Machine-learning estimates, not calculations

[ML-estimated r2SCAN+rVV10] P63/mmc Nd(0001) on Fddd TiSi2(010): ideal work of separation (W_sep) = 2.62 J m⁻²